Estimated by a model fitted to DFT

Hf (0001)–ZnAl2O4 (001) interface by surrogate r²SCAN+rVV10 (remark: this method failed a lab check: a work of adhesion's change between two substrates) -> interfacial work of separation 1.7 J/m2
trirutile MgSb2O6 (001) on top of rhombohedral AlF3 (10-14) by surrogate r²SCAN+rVV10 -> interfacial work of separation 1.52 J/m2
I41/amd TiO2(101) on P21/m ZrS3(001) by surrogate r²SCAN+rVV10 -> interfacial work of separation 0.26 J/m2
hexagonal Nb3S4 (11-20) on top of bcc Ta (100) by surrogate r²SCAN+rVV10 -> interfacial work of separation 2.55 J/m2
tetragonal Mn2Au (001) on top of cubic TmMg (100) by surrogate r²SCAN+rVV10 -> interfacial work of separation 2.76 J/m2
rock-salt ErAs (100) on top of orthorhombic PdP2O6 (010) by surrogate r²SCAN+rVV10 (remark: this method failed a lab check: work of separation) -> interfacial work of separation 1.12 J/m2
rhombohedral Sb2Te3 (0001) on top of trigonal MgI2 (01-11) by surrogate r²SCAN+rVV10 -> interfacial work of separation 0.21 J/m2
Ir (001)–CaTiO3 (001) interface by surrogate r²SCAN+rVV10 (remark: this method failed a lab check: a work of adhesion's change between two substrates) -> interfacial work of separation 1.54 J/m2